Surrogate-model predictions

formula & case & theory & binding energy (positive if they attract) (between neutral defects) [eV] \\
\hline
alpha-aluminum(III) oxide & Cl–Ge defect pair (Cl_O–Ge_Al) & surrogate HSE06 & 3.87 \\